Properties predicted by machine learning for materials that may not exist (not simulated directly):

crystal, space group, system, theory, remark, result
Pr3AlC (110) surface, "Pm-3m, No. 221", -, ML-RPBE, -, E_ads(O) from RPBE -2.30 eV
Ru(0001) on LaOCl(001) (matlockite structure), -, -, ML-r2SCAN+rVV10, this method failed a lab check, work of separation (WoS) 0.66 J m⁻²
PrBr3(10-11) grown on PbZrO3(100), -, -, ML-r2SCAN+rVV10, this method failed a lab check, work of interfacial separation 0.51 J m⁻²
ordered LaGe0.5Si1.5, "Pmm2, No. 25", -, ML-r²SCAN, -, predicted E_gap 0.00 eV
MgSnP2O7, "P-1, No. 2", at a temperature of 300 K, ML-r²SCAN, -, lattice thermal conductivity without isotope scattering 1.90 W m⁻¹ K⁻¹
a-AlZrGeLiOx (Al:Zr:Ge:Li = 77:9:8:6), -, -, ML-r2SCAN+rVV10, a learned potential made the glass, dens. 3.51 g/cc
Mg2Ta2O7, Fd-3m, "Mg migration by the vacancy mechanism, charge: 2, path: the easiest", ML-r2SCAN on a learned potential's paths, -, migration barrier Em 1.62 eV
Pd3B(001) grown on Hf(10-11), -, -, ML-r2SCAN+rVV10, this method failed a lab check, work of interfacial separation 4.55 J m⁻²
Na2SrSiTe4, I-42m, -, ML-HSE06, -, static dielectric constant 12.7
YScRh, "Pnma, No. 62", -, ML-r²SCAN, -, plasma energy 2.44 eV
Ti3V3Ga2, "Pmm2, No. 25", -, ML-r²SCAN, -, predicted E_gap 0.00 eV
Ca2Au2Ge, P2/m, -, ML-r²SCAN, -, shear modulus 25.5 GPa
ordered LiMg0.5Hg0.5P, "I-42d, No. 122", V(Hg) center, ML-r2SCAN with HSE06 band edges, further charges may be stable, (0/-1) defect level above the top of the valence band 0.18 eV
Zr8Co5TcW, Fm-3m, (110) surface, ML-r²SCAN, -, hydrogen adsorption energy calculated with the r²SCAN functional -1.14 eV
CePtSi, "Cm, No. 8", "(Si_Pt + Pt_Si) defect complex, charge: 0", ML-r²SCAN, -, swap energy ΔE_swap for two nearby atoms 1.00 eV
Rb6HCl5 (13-1) surface, "C2/m, No. 12", from the bulk band edges, ML-r2SCAN+rVV10, -, IP 4.63 eV